Machine-learning estimates, not calculations

With ML-hybrid DFT (HSE06), we obtain for Mo on Hf's site next to interstitial vanadium (V, which isn't a vacancy) in monoclinic HfO2 (P21/c) an E<sub>bind</sub> for Mo<sub>Hf</sub><sup>×</sup> + vanadium<sub>i</sub><sup>••</sup> ⇌ (Mo<sub>Hf</sub>–vanadium<sub>i</sub>)<sup>••</sup> (isolated defects minus complex) of 0.47 eV.
Calculations on a N–I defect pair (N<sub>i</sub>–I<sub>N</sub>) in GaN (gallium(III) nitride) with ML-estimated hybrid DFT (HSE06) yield an E<sub>bind</sub> for I<sub>N</sub><sup>••</sup> + N<sub>i</sub><sup>×</sup> ⇌ (I<sub>N</sub>–N<sub>i</sub>)<sup>••</sup> (isolated defects minus complex) of -0.71 eV.
With surrogate hybrid DFT (HSE06), we obtain for a Zn–W defect pair (Zn<sub>Al</sub>–W<sub>Al</sub>) in theta-aluminum oxide an E<sub>bind</sub> for W<sub>Al</sub><sup>×</sup> + Zn<sub>Al</sub>′ ⇌ (W<sub>Al</sub>–Zn<sub>Al</sub>)′ (isolated defects minus complex) of 0.07 eV.